Surrogate-model predictions

Cmc21 Y3GaO6(110) on P4mm BaTiO3(110) by surrogate r2SCAN+rVV10 → ideal work of separation 1.47 J/m^2
YbHg (100) (Pm-3m)/Ho2O3 (110) (Ia-3) interface by surrogate r2SCAN+rVV10 (remark: this method failed a lab check: work of separation) → ideal work of separation 1.86 J/m^2
MnPt (101) (P4/mmm)/Ir2P (110) (Fm-3m) interface by surrogate r2SCAN+rVV10 → ideal work of separation 3.62 J/m^2
TiAl3 (112) (I4/mmm)/NbTe2 (20-1) (C2/m) interface by surrogate r2SCAN+rVV10 → ideal work of separation 0.96 J/m^2
NiGe (101) (Pnma)/Sm2O2Te (101) (I4/mmm) interface by surrogate r2SCAN+rVV10 (remark: this method failed a lab check: work of separation) → ideal work of separation 1.12 J/m^2
LiF (100) (Fm-3m)/MgAl2O4 (110) (Fd-3m) interface by surrogate r2SCAN+rVV10 → ideal work of separation 0.58 J/m^2
HfSi2 (111) covered by CoAl (110) by surrogate r2SCAN+rVV10 (remark: this method has passed no lab check, and failed one on pairs that react) → ideal work of separation 3.18 J/m^2
CaH2 (001) (Pnma)/SnO2 (101) (P4_2/mnm) interface by surrogate r2SCAN+rVV10 → ideal work of separation 1.51 J/m^2
Hf5Al3N (10-10) (P6_3/mcm)/CaSnO3 (10-14) (R-3) interface by surrogate r2SCAN+rVV10 (remark: this method failed a lab check: work of separation) → ideal work of separation 2.42 J/m^2
P63/mmc Cd(10-11) on P4/mmm Ba2Nb5O9(001) by surrogate r2SCAN+rVV10 → ideal work of separation 0.99 J/m^2
P63/mmc Ti2InN(10-10) on P4/mcc NbTe4(110) by surrogate r2SCAN+rVV10 → ideal work of separation 0.96 J/m^2
IrGe4 (0001) (P3_121)/6H SiC (0001)A interface by surrogate r2SCAN+rVV10 (remark: this method failed a lab check: work of separation) → ideal work of separation 4.32 J/m^2
Pnma Ni3B(001) on P-3m1 CaCd2P2(10-11) by surrogate r2SCAN+rVV10 (remark: this method failed a lab check: work of separation) → ideal work of separation 2.4 J/m^2
Cmcm HfTe5(010) on P-62m CaAgP(10-10) by surrogate r2SCAN+rVV10 (remark: this method failed a lab check: work of separation) → ideal work of separation 0.76 J/m^2
Ba3SnO (110) (Pm-3m)/CoAl (100) (Pm-3m) interface by surrogate r2SCAN+rVV10 → ideal work of separation 2.03 J/m^2
Cr5B3 (112) (I4/mcm)/YSi2 (101) (I4_1/amd) interface by surrogate r2SCAN+rVV10 → ideal work of separation 3.64 J/m^2
C-ended WC (0001) covered by Ir (111) by surrogate r2SCAN+rVV10 (remark: this method has passed no lab check, and failed one on pairs that react) → ideal work of separation 5.6 J/m^2
P-3m1 Ta2C(0001) on P-6m2 ZrTe(10-10) by surrogate r2SCAN+rVV10 → ideal work of separation 2.24 J/m^2
IrO2 (101) (P4_2/mnm)/Ir3Si (101) (I4/mcm) interface by surrogate r2SCAN+rVV10 → ideal work of separation 3.46 J/m^2
Ti5Al2C3 (0001) (R-3m)/Rb2S3 (010) (Cmc2_1) interface by surrogate r2SCAN+rVV10 (remark: this method failed a lab check: work of separation) → ideal work of separation 3.57 J/m^2
I-42d AgGaS2(101) on I4/mmm Ba3In2O6(001) by surrogate r2SCAN+rVV10 → ideal work of separation 0.78 J/m^2
SrSn (010) (Cmcm)/Zr2Ni (101) (I4/mcm) interface by surrogate r2SCAN+rVV10 → ideal work of separation 1.34 J/m^2
ZrRh3 (100) (Pm-3m)/CaZn2As2 (10-11) (P-3m1) interface by surrogate r2SCAN+rVV10 (remark: this method failed a lab check: work of separation) → ideal work of separation 2.61 J/m^2
I4/mmm Bi2O2Se(103) on P4mm BaTiO3(110) by surrogate r2SCAN+rVV10 → ideal work of separation 1.07 J/m^2